ML-r2SCAN+rVV10 on a learned potential's paths gives $\mathrm{V_{Sb}}$ migration in GaBe$_3$Sb$_4$ (P$\bar{4}$3m) (ion charge: -3, path: the easiest) a barrier height for migration of 1.25 eV.